Estimated by a model fitted to DFT

beta-Ga2O3, phosphorus–chlorine complex (P_Ga–Cl_i); surrogate HSE06 hybrid DFT (remark: shallow levels aren't counted); (+/0) thermodynamic transition level above the valence band edge: 3.74 eV
hexagonal La2O3 (P-3m1, no. 164), carbon–tantalum complex (C_La–Ta_La); ML-estimated HSE06 hybrid DFT (remark: shallow levels aren't counted); (4-/5-) thermodynamic transition level above the valence band edge: 4.7 eV
AlN, zirconium–chlorine complex (Zr_Al–Cl_i); estimated HSE06 hybrid DFT (remark: shallow levels aren't counted); (2+/+) thermodynamic transition level above the valence band edge: 2.36 eV
4H-SiC (P63mc), Ge on Si's site next to W on Si's site; ML-estimated HSE06 hybrid DFT (remark: shallow levels aren't counted); (2+/+) thermodynamic transition level above the valence band edge: 1.22 eV
HfO2 (Pca21, no. 29), titanium–sodium complex (Ti_Hf–Na_i); estimated HSE06 hybrid DFT (remark: shallow levels aren't counted); (2+/+) thermodynamic transition level above the valence band edge: 0.42 eV
corundum (Al2O3), lithium–vacancy complex (Li_Al–V_Al); ML-predicted HSE06 hybrid DFT (remark: shallow levels aren't counted); (2+/+) thermodynamic transition level above the valence band edge: 0.47 eV
cubic diamond (C), phosphorus–iron complex (P_C–Fe_i); surrogate HSE06 hybrid DFT (remark: shallow levels aren't counted); (+/0) thermodynamic transition level above the valence band edge: 3.35 eV
2H-MoS2, indium–copper complex (In_Mo–Cu_i); estimated HSE06 hybrid DFT (remark: shallow levels aren't counted); (0/-) thermodynamic transition level above the valence band edge: 0.06 eV
h-BN, phosphorus–antimony complex (P_N–Sb_B); ML-estimated HSE06 hybrid DFT (remark: shallow levels aren't counted); (+/0) thermodynamic transition level above the valence band edge: 2.37 eV
alpha-quartz SiO2, arsenic–carbon complex (As_O–C_Si); ML-estimated HSE06 hybrid DFT (remark: shallow levels aren't counted); (+/0) thermodynamic transition level above the valence band edge: 3.37 eV
quartz-type GeO2, aluminum–tungsten complex (Al_Ge–W_Ge); ML-HSE06 hybrid DFT (remark: shallow levels aren't counted); (+/0) thermodynamic transition level above the valence band edge: 3.59 eV
ZrHfO4 (Pc, no. 7), boron–chromium complex (B_Hf–Cr_i), compositionally ordered alloy; surrogate HSE06 hybrid DFT (remark: shallow levels aren't counted); (2-/3-) thermodynamic transition level above the valence band edge: 5.21 eV
beta-Si3N4, antimony–vacancy complex (Sb_Si–V_Si); ML-estimated HSE06 hybrid DFT (remark: shallow levels aren't counted); (0/-) thermodynamic transition level above the valence band edge: 1.27 eV
GaAs, silver–zinc complex (Ag_Ga–Zn_Ga); estimated HSE06 hybrid DFT (remark: shallow levels aren't counted); (0/-) thermodynamic transition level above the valence band edge: 0.12 eV